Approximate values from a learned model:

We ran ML-r2SCAN+rVV10 on tetragonal PbCuO (P4/nmm) and found that its K<sub>0</sub> is 48.4 GPa.